Estimates for ideal, clean interfaces

Fm-3m Co(111) on P63mc ZnS(0001)A; estimated r2SCAN+rVV10 (remark: this method failed a lab check: work of separation); interfacial work of separation: 1.5 J/m^2